Calculated results with some random noise added

{"formula": "ordered Hf0.5Zr0.5O2", "sg": "Pc, #7", "case": "nitrogen substitutional on oxygen (N_O), ordered alloy phase", "xc": "approximate HSE06", "remark": "the host may rearrange around N_O(+7); N_O(+7) may not be converged; the host may rearrange around N_O(+5); N_O(+5) may not be converged", "trap level Et − Ev (7+/5+) [eV]": 0.12}
{"formula": "α-Al2O3", "case": "magnesium-zirconium pair (Mg_Al–Zr_Al)", "xc": "approximate HSE06", "trap level Et − Ev (+/0) [eV]": 0.47}
{"formula": "diamond (C)", "case": "phosphorus-carbon pair (P_C–C_i)", "xc": "approximate HSE06", "remark": "P_C–C_i(+1) is lower with its parts further apart", "trap level Et − Ev (2+/+) [eV]": 0.17}
{"formula": "monoclinic ZrO2", "sg": "P21/c", "case": "Ge on Zr's site next to a vacancy of O", "xc": "approximate HSE06", "trap level Et − Ev (-/2-) [eV]": 4.68}
{"formula": "diamond cubic Si", "sg": "Fd-3m", "case": "Ga on Si's site next to Ga on Si's site", "xc": "approximate HSE06", "trap level Et − Ev (-/2-) [eV]": 1.03}
{"formula": "monoclinic HfO2", "sg": "P21/c, #14", "case": "nitrogen-tantalum pair (N_O–Ta_Hf)", "xc": "approximate HSE06", "trap level Et − Ev (0/-) [eV]": 5.18}
{"formula": "4H-SiC", "case": "aluminum-oxygen pair (Al_Si–O_i)", "xc": "approximate HSE06", "trap level Et − Ev (-/3-) [eV]": 2.78}
{"formula": "InP", "case": "beryllium-vacancy pair (Be_In–V_P)", "xc": "approximate HSE06", "trap level Et − Ev (2+/0) [eV]": 0.93}
{"formula": "cubic Sc2O3", "sg": "Ia-3, #206", "case": "nitrogen-vacancy pair (N_O–V_O)", "xc": "approximate HSE06", "trap level Et − Ev (4+/2+) [eV]": 1.23}
{"formula": "GaN", "case": "manganese-vacancy pair (Mn_Ga–V_Ga)", "xc": "approximate HSE06", "trap level Et − Ev (2+/+) [eV]": 0.39}
{"formula": "HfSiO4", "sg": "I41/amd, #141", "case": "phosphorus-phosphorus pair (P_Si–P_Si)", "xc": "approximate HSE06", "trap level Et − Ev (2+/0) [eV]": 5.53}
{"formula": "cubic In2O3", "case": "aluminum-silicon pair (Al_In–Si_In)", "xc": "approximate HSE06", "remark": "the host may rearrange around Al_In–Si_In(+3)", "trap level Et − Ev (3+/2+) [eV]": 0.1}
{"formula": "AlN", "case": "beryllium-vacancy pair (Be_Al–V_N)", "xc": "approximate HSE06", "trap level Et − Ev (2+/+) [eV]": 1.19}
{"formula": "β-Si3N4", "sg": "P63/m", "case": "P on Si's site next to Si on N's site", "xc": "approximate HSE06", "remark": "P_Si–Si_N(-2) can rearrange into a lower defect; some electrons of P_Si–Si_N(-3) may be the host's own; P_Si–Si_N can rearrange into a lower defect", "trap level Et − Ev (2-/3-) [eV]": 5.77}